Neural-network predictions for real and hypothetical materials (not simulated directly):

MgAlON (space group Pmc21) by ML-DFT-r2SCAN -> elastic modulus c66 76.0 GPa
Ba3Zn2Ir2 (space group C2/m, #12) by ML-DFT-r2SCAN -> elastic modulus c66 16.5 GPa
CoTiW (space group Imma, #74) by ML-DFT-r2SCAN -> elastic modulus c66 77.7 GPa
GaTa6O2 (space group C2/c, #15) by ML-DFT-r2SCAN -> elastic modulus c66 105.5 GPa
wurtzite-stannite Ag2HgSnS4 by ML-r²SCAN+rVV10 -> elastic modulus c66 11.0 GPa
RaMg2S3 (space group Immm, #71) by ML-DFT-r2SCAN -> elastic modulus c66 33.5 GPa
BaNiAuSn2 (space group P4/nmm, #129) by ML-DFT-r2SCAN -> elastic modulus c66 24.0 GPa
Hf2TiAl4Zn4TeIr4 (space group P4/m) by ML-DFT-r2SCAN -> elastic modulus c66 57.5 GPa